{"compound": "SnBaSeS", "space_group": "P21/c, No. 14", "system": "Sb replacing S", "method": "an ML model of the study of a defect (r2SCAN+rVV10, against HSE06's band edges, with one trapped carrier's self-interaction removed)", "remark": "further charges may be stable", "mid-gap defect formation energy in the most favourable chemical-potential limit [eV]": 1.09}
{"compound": "Ba2MgAl2P4", "space_group": "C2/m", "system": "Ba vacancy, in the growth that favours it most", "method": "ML-r2SCAN with HSE06 band edges", "remark": "further charges may be stable", "formation energy for E_F in the middle of the band gap [eV]": 1.54}
{"compound": "VBiCa2O6", "space_group": "Cmc21, No. 36", "system": "La replacing Ca, in the growth that favours it most", "method": "ML-r2SCAN with HSE06 band edges", "remark": "further charges may be stable", "formation energy for E_F in the middle of the band gap [eV]": 0.25}
{"compound": "Pd3Ta2Se8", "space_group": "Pbam, No. 55", "system": "Ni replacing Ta, in the growth that favours it most", "method": "ML-r2SCAN with HSE06 band edges", "remark": "further charges may be stable", "formation energy for E_F in the middle of the band gap [eV]": 1.91}
{"compound": "Bi2Al2TeO8", "space_group": "Pna21, No. 33", "system": "O vacancy, in the growth that favours it most", "method": "ML-r2SCAN with HSE06 band edges", "remark": "further charges may be stable", "formation energy for E_F in the middle of the band gap [eV]": 1.54}
{"compound": "BeCd3S4", "space_group": "P-43m, No. 215", "system": "Ag replacing Cd, in the growth that favours it most", "method": "ML-r2SCAN with HSE06 band edges", "remark": "further charges may be stable", "formation energy for E_F in the middle of the band gap [eV]": 0.38}
{"compound": "Ba4As2Se", "space_group": "Fd-3m", "system": "As on Se's site, in the growth that favours it most", "method": "ML-r2SCAN+rVV10 with HSE06 band edges", "remark": "further charges may be stable", "formation energy for E_F in the middle of the band gap [eV]": 0.62}
{"compound": "La3Au3Bi4", "space_group": "I-43d", "system": "Pr on La's site, in the growth that favours it most", "method": "ML-r2SCAN+rVV10 with HSE06 band edges", "remark": "further charges may be stable", "formation energy for E_F in the middle of the band gap [eV]": 0.01}
{"compound": "TaLuO4", "space_group": "C2/c, No. 15", "system": "H in an interstitial position", "method": "an ML model of the study of a defect (r2SCAN, against HSE06's band edges)", "remark": "further charges may be stable", "mid-gap defect formation energy in the most favourable chemical-potential limit [eV]": 1.04}
{"compound": "TcCu16B15S32", "space_group": "P-4, No. 81", "system": "H in an interstitial position", "method": "an ML model of the study of a defect (r2SCAN+rVV10, against HSE06's band edges)", "remark": "further charges may be stable", "mid-gap defect formation energy in the most favourable chemical-potential limit [eV]": 1.67}
{"compound": "Ba2Sn3O8", "space_group": "C2/m", "system": "Ba vacancy, in the growth that favours it most", "method": "ML-r2SCAN with HSE06 band edges", "remark": "further charges may be stable", "formation energy for E_F in the middle of the band gap [eV]": 3.13}
{"compound": "Y2O5C", "space_group": "Cmcm, No. 63", "system": "C vacancy, in the growth that favours it most", "method": "ML-r2SCAN with HSE06 band edges", "remark": "further charges may be stable", "formation energy for E_F in the middle of the band gap [eV]": 2.82}